Estimated by a model fitted to DFT

| crystal | functional | remark | W_sep [J/m2] |
|---|---|---|---|
| C2/m manganese phosphorus trisulfide (001) deposited on Fm-3m cesium hexachloroplatinate (100) | ML-predicted r2SCAN+rVV10 | - | 0.14 |
| P4/mmm SrNb4O6(001) deposited on F-43m indium antimonide (100) | ML-predicted r2SCAN+rVV10 | this method failed a lab check: work of separation | 0.95 |
| I4/mmm Y2BiO2(101) deposited on Imm2 copper germanium telluride (121) | ML-predicted r2SCAN+rVV10 | - | 1.27 |
| P4/mbm Nb3Si2(100) deposited on Pnma palladium monogermanide (101) | ML-predicted r2SCAN+rVV10 | - | 3.3 |
| Pm-3m FeNi3(100) on Pm-3m YPt3(110) | ML-predicted r2SCAN+rVV10 | - | 4.2 |
| P42/mnm tin dioxide (101) deposited on I4/mmm lithium cyanamide (101) | ML-predicted r2SCAN+rVV10 | - | 1.15 |
| P63/mmc magnesium(10-10) deposited on Pmc21 AlInN2(010) [wurtzite (10-10)] | ML-predicted r2SCAN+rVV10 | this method failed a lab check: work of separation | 2.48 |
| P63/mmc hafnium(10-10) deposited on I4/mmm TiGa3(001) | ML-predicted r2SCAN+rVV10 | - | 3.7 |
| P-31m ditantalum nitride (0001) deposited on P4/mmm CoPt(001) | ML-predicted r2SCAN+rVV10 | - | 6.46 |
| Pm-3m YZn(100) deposited on Fm-3m indium monotelluride (100) | ML-predicted r2SCAN+rVV10 | - | 2.19 |
| Im-3m iron(110) deposited on Fm-3m protactinium nitride (100) | ML-predicted r2SCAN+rVV10 | - | 3.98 |
| Pm-3m NdCd(100) deposited on P3121 IrGe4(10-10) | ML-predicted r2SCAN+rVV10 | - | 2.91 |
| F-43m HoNiSb(110) deposited on Pca21 PtGeSe(010) | ML-predicted r2SCAN+rVV10 | - | 1.52 |
| Fm-3m zirconium carbide (100) deposited on P63/mmc vanadium phosphide (10-10) | ML-predicted r2SCAN+rVV10 | - | 1.91 |
| R-3c Zr3O(10-11) deposited on P63/mmc technetium(0001) | ML-predicted r2SCAN+rVV10 | - | 3.69 |
| Pm-3m MgAu(111) deposited on P-3c1 Mg4Ta2O9(0001) | ML-predicted r2SCAN+rVV10 | this method failed a lab check: work of separation | 0.95 |
| Pm-3m NbO(100) on Cmcm SnSe(010) | ML-predicted r2SCAN+rVV10 | this method failed a lab check: work of separation | 1.65 |
| cobalt aluminide (110)/lithium niobate-type lithium tantalate (11−20) stack | ML-predicted r2SCAN+rVV10 | this method failed a lab check: a work of adhesion's change between two substrates | 1.39 |
| I4/mcm pentatungsten trisilicide (110) deposited on P-4m2 Si3Ge(112) [diamond structure (110)] | ML-predicted r2SCAN+rVV10 | this method failed a lab check: work of separation | 3.17 |
| P63/mmc cobalt(10-11) deposited on P63/mmc lithium niobite (0001) | ML-predicted r2SCAN+rVV10 | this method failed a lab check: work of separation | 1.01 |
| I41md tantalum phosphide (101) deposited on Fm-3m rubidium selenide (110) | ML-predicted r2SCAN+rVV10 | this method failed a lab check: work of separation | 0.74 |
| I4/mmm NbGa3(101) deposited on Pnma strontium metavanadate (100) | ML-predicted r2SCAN+rVV10 | this method failed a lab check: work of separation | 0.87 |
| Pnma TiB(001) on Cmcm ZrSi2(021) | ML-predicted r2SCAN+rVV10 | - | 3.34 |
| P63/mmc Pt2B(0001) deposited on P21/c molybdenum dioxide (100) | ML-predicted r2SCAN+rVV10 | - | 1.53 |
| C2/m Ni3Sn4(001) deposited on Fm-3m calcium(100) | ML-predicted r2SCAN+rVV10 | - | 1.84 |
| P6/mmm SrAg5(11-21) on Cm AlGa3N4(010) [wurtzite (11-20)] | ML-predicted r2SCAN+rVV10 | this method failed a lab check: work of separation | 1.44 |
| Fm-3m calcium fluoride (111) deposited on R-3m thorium(IV) nitride (0001) | ML-predicted r2SCAN+rVV10 | - | 1.43 |
| Pm-3n niobium-germanium(111) deposited on P-6m2 gallium selenide (0001) | ML-predicted r2SCAN+rVV10 | this method failed a lab check: work of separation | 1.4 |
| Pnma calcium titanate (010) deposited on P42/nmc hafnium oxide (100) | ML-predicted r2SCAN+rVV10 | - | 1.9 |
| Fm-3m Co2MnSn(111) on Pm-3m TiRu(111) | ML-predicted r2SCAN+rVV10 | - | 5.39 |
| Pm-3m TmMg(100) deposited on P21/m hafnium triselenide (001) | ML-predicted r2SCAN+rVV10 | this method failed a lab check: work of separation | 2.82 |
| Ru(0001) on Ti2N(110) (anti-rutile structure) | ML-predicted r2SCAN+rVV10 | this method has passed no lab check, and failed one on pairs that react | 3.95 |